Surrogate-model predictions for known or invented materials (not first-principles results).

According to ML-r²SCAN+rVV10 with HSE06 band edges, the Na2O(110)/CaO(100) interface has a valence offset (film less substrate) of 0.07 eV.
According to ML-r²SCAN, a solid solution of iodine in gold at a temperature of 750 K has a free energy of segregation to grain boundaries of -0.67 eV.
According to ML-r²SCAN, Sr3Si5 in Cmcm has a plasma frequency of 2.49 eV.
According to ML-r²SCAN+rVV10 with HSE06 band edges, N_Sb in chalcopyrite MgGeSb2 (remark: further charges may be stable) has a transition level above valence band (0/-1) of 0.75 eV.
At the ML-r²SCAN level, the barium silicide Ba2Si in Fm-3m, #225 (temperature: 300) shows a mean lattice thermal conductivity with one isotope of each element at 300 K by the Boltzmann equation in r2SCAN of 3.3 W/(m K).
At the ML-r²SCAN+rVV10 with HSE06 band edges level, NiAl(110) on YAlO3(100) (orthorhombic perovskite structure) shows an electron barrier of 3.15 eV.
According to ML-r²SCAN, the Zr-Zn compound Zr3Zn7 in C2/m, #12 has a plasma frequency of 3.13 eV.
According to ML-r²SCAN, the neodymium titanium vanadium oxide Nd2TiVO6 in I4/m, #87 has a formation energy of -3.38 eV per atom.